* palladium niobium oxide (PdNbO4) (C2/c): ML-r2SCAN shifted to the HSE06 gap birefringence in the long-wavelength limit 0.4